Read every value below as a machine-learned estimate of what the stated method would give, not as a calculation or measurement. Some random noise has been added.

According to ML-predicted HSE06, the pair binding energy for the nearest-neighbour pair of the Br-on-N substitution and a single Pd atom replacing Si in Si3N4 (P63/m) (remark: all defects neutral) equals 7.8 eV.
Using ML-predicted HSE06, we find that the pair dissociation energy (energy needed to split the neutral pair into isolated neutral defects) for a single Nb interstitial immediately neighbouring one Nb atom in an interstitial position in Si3N4 (P63/m) is 1.9 eV.
At the ML-predicted HSE06 level, the defect-pair binding energy for SnO2 (P42/mnm) with substitutional As on the O site sitting right next to interstitial Ru (remark: all defects neutral) is about 2.2 eV.
Turning to the Zr interstitial next to interstitial Co in SnO (P4/nmm) (remark: all defects neutral), the ML-predicted HSE06 pairwise binding energy amounts to about 0.87 eV.
The ML-predicted HSE06 number for the pair stabilization energy (energy saved by combining two neutral defects into a neutral complex) of the Pt_i defect paired with an extra Na atom between lattice sites at nearest-neighbour distance in In2O3 (Ia-3) is 1.1 eV.
Estimated pairwise binding energy for the Cl-on-C substitution as a nearest neighbour of H substituting for C in 3C-SiC (remark: all defects neutral) (ML-predicted HSE06): 2.9 eV.
Using ML-predicted HSE06, we find that the binding energy (neutral pair relative to its separate neutral parts, positive if bound) for the nearest-neighbour pair of interstitial H and the Ru_Hf substitutional defect in polar orthorhombic HfO2 is 4.96 eV.
The table lists the ML-predicted HSE06 pairing energy (isolated neutral defects minus neutral pair, positive if bound) for In2O3 (Ia-3) with a vacancy on the O sublattice sitting right next to Cr at a site normally held by In as -0.3 eV.
The ML-predicted HSE06 number for the neutral binding energy (referenced to the two isolated neutral defects, positive if pairing is favoured) of Nb substituting for B as a nearest neighbour of the V_B defect in cubic BN is 6.4 eV.
Note on B on the Ga sublattice and the Na_i defect in adjacent positions in the GaAs (F-43m) lattice: binding energy (drop in energy from two distant neutral defects to one neutral pair) with ML-predicted HSE06 is about 0.20 eV.
